Machine-learning estimates, not calculations

crystal, method, remark, work of separation W_sep [J/m2]
film of TiSi₂(021) (Cmcm) on hexagonal BeO(10-10), surrogate r²SCAN+rVV10, this method failed a lab check: work of separation, 0.52
Im-3m Cr(100) on I4/m Hf5Te4(110), surrogate r²SCAN+rVV10, -, 1.7
film of MoSi2-type TaNi₂(110) on α-Ti₃SiC₂(0001), surrogate r²SCAN+rVV10, -, 4.61
film of bcc Nb(100) on tetragonal NbAs(101), surrogate r²SCAN+rVV10, -, 4.09
film of tetragonal YSi₂(001) on hexagonal MoN(10-10), surrogate r²SCAN+rVV10, -, 2.88
film of orthorhombic ZrSi(010) on trigonal Ti₃O(0001), surrogate r²SCAN+rVV10, -, 4.33
Fm-3m Ir(110) on Fm-3m LiBr(100), surrogate r²SCAN+rVV10, this method failed a lab check: work of separation, 0.99
film of orthorhombic ThS₂(100) on hexagonal SrAgP(10-10), surrogate r²SCAN+rVV10, -, 1.23
Pm-3m SrZrO3(100) on R-3m RbNdSe2(10-11), surrogate r²SCAN+rVV10, -, 0.69
film of C49 ZrSi₂(010) on L-Mg₂NF(001), surrogate r²SCAN+rVV10, this method failed a lab check: work of separation, 1.35
film of L12 NbIr₃(110) on NaTl-type LiGa(111), surrogate r²SCAN+rVV10, -, 3.78
film of cubic InP(110) on tetragonal LaCuOSe(102), surrogate r²SCAN+rVV10, -, 0.8